Output of a DFT surrogate (not simulated directly)

With ML-DFT-r2SCAN, we obtain for Na3VTe4 (space group P-43m) a D_calc of 3.38 g/cm³.